compound; functional; remark; unrelaxed work of separation [J/m^2]
HfO2 covered by largely disordered Co3Ru, with 2 O/nm² at the interface; ML-r2SCAN; a learned potential made the glass; 2.17
HfO2 covered by VZr, with 7 O/nm² at the interface; ML-r2SCAN; a learned potential made the glass; 3.18
Al2O3 covered by Mo3Ni; ML-r2SCAN; a learned potential made the glass; 2.10
HfO2 covered by Co3Hf; ML-r2SCAN; a learned potential made the glass; 3.04